# Neural-network predictions for known or invented materials (not first-principles results)

largely disordered SrZr on amorphous HfO2 / ML-r²SCAN (remark: a learned potential made the glass) / unrelaxed work of separation 3.3 J/m²
amorphous ZrO2–Ba3Ta interface / ML-r²SCAN (remark: a learned potential made the glass) / unrelaxed work of separation 3.0 J/m²
crystalline MoNi on amorphous HfO2 / ML-r²SCAN (remark: a learned potential made the glass) / unrelaxed work of separation 2.6 J/m²
amorphous Al2O3–largely disordered Hf3Cr interface, with 2 O/nm² at the interface / ML-r²SCAN (remark: a learned potential made the glass) / unrelaxed work of separation 3.7 J/m²
amorphous ZrO2–largely disordered Lu interface, with 4.5 O/nm² at the interface / ML-r²SCAN (remark: a learned potential made the glass) / unrelaxed work of separation 5.4 J/m²
amorphous HfO2–crystalline TcTi interface / ML-r²SCAN (remark: a learned potential made the glass) / unrelaxed work of separation 3.6 J/m²
amorphous Al2O3–crystalline NbC interface / ML-r²SCAN (remark: a learned potential made the glass) / unrelaxed work of separation 1.2 J/m²
amorphous Al2O3–Mn3Ta interface, with 4.5 O/nm² at the interface / ML-r²SCAN (remark: a learned potential made the glass) / unrelaxed work of separation 2.3 J/m²
amorphous HfSiO4–Mg3W interface / ML-r²SCAN (remark: a learned potential made the glass) / unrelaxed work of separation 1.4 J/m²
amorphous ZrO2–In3Si interface / ML-r²SCAN (remark: a learned potential made the glass) / unrelaxed work of separation 0.7 J/m²
amorphous HfO2–crystalline Cu3Ta interface, with 4.5 O/nm² at the interface / ML-r²SCAN (remark: a learned potential made the glass) / unrelaxed work of separation 3.5 J/m²
amorphous HfO2–largely disordered Hf3Be interface / ML-r²SCAN (remark: a learned potential made the glass) / unrelaxed work of separation 4.1 J/m²
amorphous ZrO2–LaSn interface / ML-r²SCAN (remark: a learned potential made the glass) / unrelaxed work of separation 2.8 J/m²
largely disordered Pb3Al on amorphous HfO2 / ML-r²SCAN (remark: a learned potential made the glass) / unrelaxed work of separation 0.9 J/m²
amorphous HfO2–Mg3Ti interface / ML-r²SCAN (remark: a learned potential made the glass) / unrelaxed work of separation 2.0 J/m²
amorphous ZrO2–largely disordered LuTi interface / ML-r²SCAN (remark: a learned potential made the glass) / unrelaxed work of separation 5.2 J/m²
amorphous ZrO2–largely disordered TiSr interface / ML-r²SCAN (remark: a learned potential made the glass) / unrelaxed work of separation 4.0 J/m²
amorphous Al2O3–Mg3Re interface / ML-r²SCAN (remark: a learned potential made the glass) / unrelaxed work of separation 1.7 J/m²
amorphous HfO2–Ru3Ba interface / ML-r²SCAN (remark: a learned potential made the glass) / unrelaxed work of separation 2.0 J/m²
NbSb on amorphous ZrO2 with 2 O/nm² between them / ML-r²SCAN (remark: a learned potential made the glass) / unrelaxed work of separation 1.8 J/m²
amorphous HfSiO4–Zr3Be interface / ML-r²SCAN (remark: a learned potential made the glass) / unrelaxed work of separation 2.9 J/m²
PtSi on amorphous Al2O3 with 2 O/nm² between them / ML-r²SCAN (remark: a learned potential made the glass) / unrelaxed work of separation 2.3 J/m²
amorphous HfO2–Lu3Ga interface / ML-r²SCAN (remark: a learned potential made the glass) / unrelaxed work of separation 3.9 J/m²
amorphous HfO2–largely disordered BiZr interface, with 4.5 O/nm² at the interface / ML-r²SCAN (remark: a learned potential made the glass) / unrelaxed work of separation 3.3 J/m²
amorphous SiO2–MoSi3 interface / ML-r²SCAN (remark: a learned potential made the glass) / unrelaxed work of separation 0.5 J/m²
amorphous HfSiO4–crystalline Ru interface, with 2 O/nm² at the interface / ML-r²SCAN (remark: a learned potential made the glass) / unrelaxed work of separation 0.9 J/m²
amorphous ZrO2–largely disordered Ta3Sr interface, with 7 O/nm² at the interface / ML-r²SCAN (remark: a learned potential made the glass) / unrelaxed work of separation 3.1 J/m²
crystalline AgTiC2 on amorphous HfSiO4 / ML-r²SCAN (remark: a learned potential made the glass) / unrelaxed work of separation 1.2 J/m²
AuHf on amorphous ZrO2 / ML-r²SCAN (remark: a learned potential made the glass) / unrelaxed work of separation 3.5 J/m²
largely disordered AuTi on amorphous Al2O3 with 4.5 O/nm² between them / ML-r²SCAN (remark: a learned potential made the glass) / unrelaxed work of separation 2.7 J/m²
amorphous Al2O3–crystalline AgCrN2 interface / ML-r²SCAN (remark: a learned potential made the glass) / unrelaxed work of separation 1.4 J/m²
crystalline IrMo on amorphous Al2O3 with 4.5 O/nm² between them / ML-r²SCAN (remark: a learned potential made the glass) / unrelaxed work of separation 2.2 J/m²